At the ML-RPBE level, YTl2Se3(0001) (No. 156) shows a surface energy σ of 0.03 J m⁻².